At the ML-r2SCAN level, a V<sub>Ni</sub><sup>0</sup> center in InNi<sub>2</sub>La (Pmma, orthorhombic) (nickel chemical potential at its upper limit) shows a defect formation energy of 0.6 eV.